{"compound": "ordered Ba0.5Ca0.5Te0.5S0.5", "space_group": "#8", "system": "point defect H_Te", "method": "ML-HSE06", "remark": "further charges may be stable", "(+1/0) thermodynamic transition level above the valence band edge [eV]": 1.81}